Machine-learning estimates for known or invented materials:

When a-(Y2O3)0.611(SiO2)0.23(Ta2O5)0.08(Lu2O3)0.08 is calculated with ML-r2SCAN meta-GGA (remark: a learned potential made the glass), the zero-frequency dielectric constant is 16.8.
When tetragonal B2BeCa7Fe7O18 (space group No. 123) is calculated with ML-HSE06 hybrid DFT, the estimated E_gap is 2.04 eV.
We ran ML-r²SCAN+D3 on amorphous Ge30Ga28S33Se9 (remark: a learned potential made the glass) and found that its form. energy is -0.34 eV per atom.
We ran ML-r²SCAN+rVV10 with HSE06 band edges on Se on Th's site in WThSe4 (space group P-6m2) (in the growth that favours it most) (remark: further charges may be stable) and found that its formation energy with the Fermi level at midgap is 1.87 eV.
We ran ML-r2SCAN meta-GGA on a (001) slab of orthorhombic germanium(IV) selenide (GeSe2) (space group No. 58) (from the bulk band edges) and found that its ionization potential (IP) is 5.68 eV.
We ran ML-r²SCAN+rVV10 on cubic InP(100) covered by hexagonal Zn(0001) (remark: this method failed a lab check) and found that its work of separation W_sep is 1.22 J/m².
When a-Ge7Te23S70 is calculated with ML-r²SCAN+rVV10 (remark: a learned potential made the glass), the density ρ is 3.25 g/cm3.
We ran ML-r²SCAN+rVV10 on monolayer Bi2Te3 on TiTe2 and found that its work of adhesion W_adh for rigid separation is 0.25 J/m².
We ran ML-r2SCAN meta-GGA on orthorhombic AgCoSn (space group No. 62) and found that its estimated E_gap is 0.00 eV.
When orthorhombic C3Hf2Nb (space group No. 63) is calculated with ML-r2SCAN meta-GGA, the formation energy from the elements is -0.89 eV per atom.
When monoclinic GeSSeSn (space group No. 12) is calculated with ML-HSEsol (remark: without LO-TO splitting), the highest Γ-point phonon frequency is 290 cm-1.
When Cr75Fe3B18P4 metallic glass is calculated with ML-r2SCAN meta-GGA (remark: a learned potential made the glass), the energy of formation from the elements is 0.22 eV per atom.
We ran ML-r2SCAN meta-GGA on cubic Au4InLa (space group No. 216) and found that its formation energy from the elements is -0.55 eV per atom.
We ran ML-r2SCAN meta-GGA on Ca3V4In4 (space group I-43m) and found that its unscreened plasma frequency is 1.36 eV.
We ran ML-r2SCAN meta-GGA on Fe69Cr9Zr5B17 metallic glass (remark: a learned potential made the glass; the modulus is about 15% above a fully relaxed glass's) and found that its Young's modulus E is 154 GPa.
We ran ML-r²SCAN+U on triclinic CsF18Fe3IrRb2 (space group No. 2) and found that its CBM effective mass is 16.9 mₑ.
When monoclinic ordered Sc2Hf0.5Zr0.5(100) surface (space group No. 15) is calculated with an ML model of the study of adsorption in HSE06+D4 (starting from r²SCAN's structures), the ΔE_C* (HSE06+D4) is 0.08 eV.
When the (101) surface of C15H20O2 (space group Cc) is calculated with ML-r²SCAN+rVV10, the surface energy per unit area is 0.11 J/m².
When Li in the W matrix (T = 600 K) is calculated with ML-r2SCAN meta-GGA, the intergranular segregation free energy is -0.83 eV.
When orthorhombic CuRb3Sn4(120) surface (space group No. 59) is calculated with ML-r²SCAN+rVV10, the surface energy per unit area is 0.33 J/m².
When BaCoOS (space group Cmcm) is calculated with ML-r2SCAN meta-GGA, the CBM effective mass is 2.27 mₑ.
We ran ML-r2SCAN meta-GGA on an isolated S impurity in platinum (Pt) and found that its heat of solution with respect to the pure elemental solute is 1.76 eV.
We ran ML-r2SCAN meta-GGA on Lu and Ni on each other's sites in Lu3Ni2Ge3 (space group Cmcm) (charge: 0) and found that its energy required to interchange two atoms on nearby lattice sites is 3.29 eV.
We ran ML-r2SCAN meta-GGA on amorphous Ta87Al7Si6 oxide (remark: a learned potential made the glass) and found that its zero-frequency dielectric constant is 16.1.